Learned estimates of DFT results for known or invented materials (not simulated directly)

Al replacing Hf in tetragonal BaHfN2 (P4/nmm) (under the most favorable growth conditions for the defect) was studied in ML-r²SCAN with HSE06 band edges (remark: further charges may be stable), where its E_form (E_F at midgap) equals 1.8 eV.